ML estimates for possibly hypothetical materials.

Calculations on Ga on Te's site in Li8N2Te [I41md] with ML-HSE06 hybrid DFT (remark: further charges may be stable) yield an E(−/0) - E_VBM of 1.39 eV. Calculations on BL CrAgP2S6 with ML-r²SCAN+rVV10 (remark: this method failed a lab check) yield an interfacial work of separation of 0.252 J/m2. Calculations on hexagonal Y3Zn2Ni12Au [P-62m] with ML-r2SCAN meta-GGA yield a formation enthalpy of -0.30 eV/atom. With ML-r²SCAN with hybrid band edges, we obtain for amorphous Mg0.6Hf0.4O1.4/GaN (remark: a learned potential made the glass; this method failed a lab check) an electron tunneling barrier of 1.58 eV. With ML-r²SCAN+rVV10, we obtain for SrPbGeCl6 [P42nm] a formation enthalpy of -1.69 eV/atom. With ML-r²SCAN+rVV10, we obtain for triclinic Fr2AgPS4 [P-1] an electron effective mass of 0.72 m0. With ML-r2SCAN meta-GGA, we obtain for Sr3InN3 [P63/m] (remark: without LO-TO splitting) a highest-frequency Γ mode without LO–TO splitting of 537 cm⁻¹. Calculations on amorphous Lu0.6Dy0.4O1.5/GaN with ML-r²SCAN with hybrid band edges (remark: a learned potential made the glass; this method failed a lab check; 4f levels left out) yield an electron tunneling barrier of 1.28 eV. With ML-r2SCAN meta-GGA, we obtain for the Vac_{Li}⁰ defect in tetragonal Li3SbS4 [I-42m] (Li-rich conditions) a defect formation energy of 4.02 eV. With ML-r2SCAN meta-GGA, we obtain for the (20-1) surface of monoclinic ZrNbWN5 [P2_1] an ionisation energy of 6.03 eV. Calculations on trigonal RuCo2 [P-3m1] with ML-HSE06 hybrid DFT yield an estimated E_g of 0.00 eV. Calculations on the (103) surface of orthorhombic Tc3Ge2Pb [Pnma] with ML-RPBE yield a RPBE ΔE_ads(*H) of -0.53 eV.